Rough figures, taken from calculations and perturbed at random

Within approximate HSE06, F substituting for O paired with a F_i interstitial in monoclinic ZrO2 (remark: F_O–F_i can rearrange into a lower defect) is found to have a +1/0 level below the conduction band minimum of 4.47 eV. A Zn_Sn substitution in rutile SnO2 was studied in approximate HSE06, where its depth of the 0/-1 level below the CBM equals 2.19 eV. Within approximate HSE06, In substituting for Ga paired with Mg in place of one Ga atom in wurtzite GaN (remark: a level of In_Ga–Mg_Ga(0) may be missing) is found to have a transition level below conduction band (0/-1) of 2.95 eV. Within approximate HSE06, F on O's site next to Ge on Si's site in alpha-quartz SiO2 (P3221) is found to have a E_C − ε(0/-1) of 2.67 eV. Zn vacancy in zinc-blende ZnSe was studied in approximate HSE06 (remark: the host may rearrange around v_Zn(+1)), where its transition level below conduction band (+1/0) equals 2.02 eV. Within approximate HSE06, one Y atom in place of a host Hf atom directly beside one La atom in place of a host Hf atom in HfZrO4 (Pc) (an ordered alloy) (remark: the host may rearrange around La_Hf–Y_Hf(+1)) is found to have a +1/0 transition level relative to the CBM (downward) of 4.91 eV. Within approximate HSE06, Li on Ga's site next to N on O's site in beta-Ga2O3 (C2/m) is found to have a charge transition level (+2/+1) below the conduction band minimum of 2.21 eV. Within approximate HSE06, the C_O-V_O pair in α-Al2O3 (R-3c) (remark: the host may rearrange around C_O–v_O(-2); the host may rearrange around C_O–v_O(-3); a lower state of C_O–v_O(-3) may be missing) is found to have a transition level below conduction band (-2/-3) of -0.37 eV.